# Output of a DFT surrogate for real and hypothetical materials

ML-HSE06 run on FeS2O5 (C2/c) finished: predicted band gap = 3.4 eV
ML-GW (G0W0@r2SCAN) run on SrGa2GeSe6 (P1) finished: predicted band gap = 3.3 eV
ML-HSE06 run on Ta5V4O12 (I-42d) finished: predicted band gap = 0.7 eV
ML-HSE06 run on La2Cu4As2Ir3PdO12 (P1) finished: predicted band gap = 0.6 eV